These calculated values have been blurred a little, so none is exact

rutile tin(IV) oxide (#136), defect pair of a N-on-O substitution and a Zn-on-Sn substitution
functional: approximate HSE06
(0/2-) thermodynamic transition level below the conduction band edge: 0.11 eV